These calculated values have been blurred a little, so none is exact

## diamond cubic Si [Fd-3m], Ge on Si's site next to Ge on Si's site
approximate HSE results
binding energy (positive if they attract) (Fermi level at mid-gap): -0.19 eV